Output of a DFT surrogate for known or invented materials (not calculations).

BaCoNi₄ [Cmmm] was studied in ML-r²SCAN, where its logarithmic derivative of the magnetic moment with respect to volume equals 0.64.

Sr2AlMoO6 [I4/mmm] was studied in ML-r2SCAN+U, where its logarithmic derivative of the magnetic moment with respect to volume equals 0.44.

Zr₁₂V₃Fe₂Cu₁₆Ir [P4/mmm] was studied in ML-r²SCAN, where its logarithmic derivative of the magnetic moment with respect to volume equals 1.46.

Within ML-r²SCAN, Cr₃Mn₂Ga₂ [R-3m] is found to have a logarithmic derivative of the magnetic moment with respect to volume of 0.88.

Within ML-r2SCAN+U, Ni₂Ga₃Se(PO₄)₆ [R3] is found to have a logarithmic derivative of the magnetic moment with respect to volume of 0.11.

Within ML-r²SCAN, Fe₆Pt₂C [Pnnm] is found to have a logarithmic derivative of the magnetic moment with respect to volume of 0.54.

Within ML-r²SCAN, Co4PdPt2 [Cm] is found to have a logarithmic derivative of the magnetic moment with respect to volume of 0.38.

Within ML-r2SCAN+U, Ba₃VBO₇ [I4mm] is found to have a logarithmic derivative of the magnetic moment with respect to volume of 0.28.

MgHf₂Co₂Ir₂Al [P-4m2] was studied in ML-r²SCAN, where its logarithmic derivative of the magnetic moment with respect to volume equals 1.81.

Within ML-r²SCAN, Th₂Ti₄Mo₂W₂C₉ [Imma] is found to have a logarithmic derivative of the magnetic moment with respect to volume of 5.15.

Within ML-r²SCAN, Y2NiGe2 [C2/m] is found to have a logarithmic derivative of the magnetic moment with respect to volume of -0.04.

MnNiPt₆ [P4/mmm] was studied in ML-r²SCAN, where its logarithmic derivative of the magnetic moment with respect to volume equals 0.54.

MnCo₄Au [F-43m] was studied in ML-r²SCAN, where its logarithmic derivative of the magnetic moment with respect to volume equals 0.39.

VRh₂Si₂ [I4/mmm] was studied in ML-r²SCAN, where its logarithmic derivative of the magnetic moment with respect to volume equals 1.95.

La₁₁Mn₇Sn₃IrPt₁₄ [P-4m2] was studied in ML-r²SCAN, where its logarithmic derivative of the magnetic moment with respect to volume equals 0.39.

Ba2In9Ni25 [C2/c] was studied in ML-r²SCAN, where its logarithmic derivative of the magnetic moment with respect to volume equals 2.46.

Within ML-r²SCAN, Sc₂Co₃Si₅ [P4/mnc] is found to have a logarithmic derivative of the magnetic moment with respect to volume of 5.45.

Ba2NiIr3Si4 [Cm] was studied in ML-r²SCAN, where its logarithmic derivative of the magnetic moment with respect to volume equals 2.75.

Within ML-r²SCAN, RaRhIrO₆ [P312] is found to have a logarithmic derivative of the magnetic moment with respect to volume of 0.52.

Ga₂VS₄ [Imma] was studied in ML-r²SCAN, where its logarithmic derivative of the magnetic moment with respect to volume equals 0.40.

Within ML-r²SCAN, EuRuP₄ [Pbam] is found to have a logarithmic derivative of the magnetic moment with respect to volume of 0.11.

In₄BiTe₃IrN [P2/m] was studied in ML-r2SCAN+rVV10, where its logarithmic derivative of the magnetic moment with respect to volume equals 1.78.

Within ML-r²SCAN, BaEu₆H₂Sn₃Ga₆O₂₆ [P6mm] is found to have a logarithmic derivative of the magnetic moment with respect to volume of 0.11.

Within ML-r²SCAN, Hf3Mn4Si [R-3m] is found to have a logarithmic derivative of the magnetic moment with respect to volume of 1.58.

Within ML-r²SCAN, Co₅In [R-3c] is found to have a logarithmic derivative of the magnetic moment with respect to volume of 0.51.

Within ML-r²SCAN, Y₄VRu₅ [P4/mmm] is found to have a logarithmic derivative of the magnetic moment with respect to volume of 5.69.

Pd₂Ni₂F₇ [Fd-3m] was studied in ML-r2SCAN+U, where its logarithmic derivative of the magnetic moment with respect to volume equals 0.03.

Within ML-r²SCAN, CoPd₄Ga₃ [Pmmm] is found to have a logarithmic derivative of the magnetic moment with respect to volume of 0.69.

La₄Cr₃O₈ [I4/mmm] was studied in ML-r2SCAN+U, where its logarithmic derivative of the magnetic moment with respect to volume equals 0.30.

Ti₂FeCo₂IrAl₂ [P-4m2] was studied in ML-r²SCAN, where its logarithmic derivative of the magnetic moment with respect to volume equals 3.27.

Co5Hf [Cmmm] was studied in ML-r²SCAN, where its logarithmic derivative of the magnetic moment with respect to volume equals 0.83.

Fe₂SnTeO₇ [P-4m2] was studied in ML-r2SCAN+U, where its logarithmic derivative of the magnetic moment with respect to volume equals 0.09.